A fitted model's guesses for possibly hypothetical materials (not first-principles results)

## MnRuGe4 (I4/mcm)
ML-r2SCAN meta-GGA results
estimated electronic band gap: 0.0 eV

## orthorhombic Ba1 Cl1 Sc1 Se2 (Cmcm, no. 63), N$_{\mathrm{Se}}$
ML-HSE06 hybrid DFT results
remark: further charges may be stable
acceptor ionization energy (0/-1): 0.3 eV